Estimates for ideal, clean interfaces

Crystal  Method  Remark  Interfacial work of separation [J/m^2]
CoAl(110) on NbC(110) (rock salt structure)  ML-r2SCAN+rVV10  this method has passed no lab check, and failed one on pairs that react  3.84
Zr₅Si₃(0001)/Ir(111) junction  ML-r2SCAN+rVV10  -  4.92
Ti₅Si₃(101̄0)/ZrB₂(101̄1) junction  ML-r2SCAN+rVV10  -  4.1
KZnF₃(110)/ZnAl₂O₄(110) junction  ML-r2SCAN+rVV10  -  2.22
ThGe(100)/Mo₂N(101) junction  ML-r2SCAN+rVV10  -  3.43
P4/nmm ZrSiSe(001) on I-42d AgInTe2(110)  ML-r2SCAN+rVV10  this method failed a lab check: work of separation  0.21
RbTmS₂(101̄1)/Nd₂O₂Se(011̄1) junction  ML-r2SCAN+rVV10  -  0.92
I4/mmm TiAl3(001) on Cmcm LaRh(001)  ML-r2SCAN+rVV10  -  3.1
I4/mcm Zr2Ni(110) on Im-3m Na(111)  ML-r2SCAN+rVV10  -  1.23
Ru(0001)/HoHg(100) junction  ML-r2SCAN+rVV10  -  3.76
Pm-3m LaMg(100) on I4/mmm La2BiO2(103)  ML-r2SCAN+rVV10  -  1.46
ZrTe(101̄1)/CaPtF₆(011̄2) junction  ML-r2SCAN+rVV10  this method failed a lab check: work of separation  4.76
Al(100)/Ba₃TiS₅(001) junction  ML-r2SCAN+rVV10  this method failed a lab check: work of separation  0.8
VNi₃(101)/Sn(101) junction  ML-r2SCAN+rVV10  -  3.59
Zr-ended SrZrO₃(101) with a Re(0001) overlayer  ML-r2SCAN+rVV10  this method failed a lab check: a work of adhesion's change between two substrates  1.52
ZnSb₂O₆(100)/CaS(100) junction  ML-r2SCAN+rVV10  -  0.69